Estimates from a network trained on simulations for materials that may not exist.

Q: What does ML-r2SCAN+rVV10 give for triclinic Zn7BeCl16 (P-1, No. 2)?
A: The mean lattice thermal conductivity with one isotope of each element at 300 K by the Boltzmann equation in r2SCAN is 0.5 W/(m K).

Q: What does ML-r²SCAN give for tetragonal AlInSrS4 (I-4, No. 82)?
A: The hole mass is 2.0 m_e.

Q: What does ML-HSE06 give for cubic HgCdGd4S8 (Fd-3m, No. 227)?
A: The predicted band gap is 1.5 eV.

Task: estimate the ML-r2SCAN+rVV10 result for Sr3Ta2O (Pbam).
Answer: energy of formation -0.8 eV/atom

Q: What does ML-r2SCAN with HSE06's shift give for amorphous HfYSrOx (Hf:Y:Sr = 64:30:6) (remark: a learned potential made the glass; this method failed a lab check)?
A: The predicted Tauc gap is 5.5 eV.

Task: estimate the ML-HSE06 result for amorphous TiSiYOx (Ti:Si:Y = 44:34:22) (remark: a learned potential made the glass).
Answer: predicted gap with tail states 4.4 eV

Task: estimate the ML-HSE06 + spin-orbit coupling result for the AlAs/AlGaAs (Al fraction 0.0625) interface, strained to GaAs (110) (remark: this method failed a lab check).
Answer: hole barrier from the first layer into the second -0.5 eV

Task: estimate the ML-HSE06 result for hexagonal W2Si3As3S4 (P-6, No. 174).
Answer: predicted band gap 1.5 eV

Q: What does ML-r²SCAN give for Nd2MoO6 (I41/acd)?
A: The static permittivity is 14.

Q: What does ML-r²SCAN give for NbW6Mo (Cmmm)?
A: The shear modulus is 143 GPa.

Task: estimate the ML-r²SCAN result for one lanthanum and one ruthenium atom with their lattice sites swapped in tetragonal IrRuLaP2 (I-4m2, No. 119) (charge: 0).
Answer: energy to exchange two nearby atoms 5.8 eV

Task: estimate the ML model of the study of adsorption in HSE06+D4 (starting from r2SCAN's structures) result for the tetragonal Ni3Ti5(001) surface (P4/mmm, No. 123).
Answer: adsorption energy of N by HSE06+D4 -3.7 eV